## Ba6Ni5O15 (No. 155)
ML-r2SCAN+U results
largest atomic moment: 1.51 μB

## NiSe2O7 (P-1)
ML-r2SCAN meta-GGA results
hole density of states mass: 9.8 m_e

## SnTiTe3 (No. 162)
ML-r2SCAN+rVV10 results
vibrational free energy (298 K): -58 meV/atom

## NaTb4LuS2O14 (P21/m)
ML-r2SCAN shifted to the HSE06 gap + SOC results
birefringence at 589 nm: 0.034

## Ti2Cu2Sn2SeS7 (No. 74)
ML-r2SCAN meta-GGA results
reflectance (450 nm): 31.8 %

## La8Ag2Ga (C2/m)
ML-r2SCAN meta-GGA results
interband ε2 (5 eV): 4.34

## Li2MnRh2S6 (No. 12)
ML-r2SCAN shifted to the HSE06 gap results
efficiency of an ideal solar cell 0.5 μm thick by direct absorption: 27.7 %

## ScVSi2 (No. 5)
ML-r2SCAN meta-GGA results
spin polarisation at Fermi level: 3 %

## Sr20As3PO14 (P21)
ML-r2SCAN meta-GGA results
cohesive energy: 4.79 eV/atom

## RbCr2OsO6 (No. 83)
ML-r2SCAN+U results
distance to the next conduction band of its spin: 0.08 eV

## Cu3NiPd4O4 (No. 12)
ML-r2SCAN meta-GGA results
reflectance (450 nm): 40.1 %

## Tl2NbSCl5 (No. 107)
ML-r2SCAN + SOC results
valence spin splitting coefficient α: 0.0672 eV Å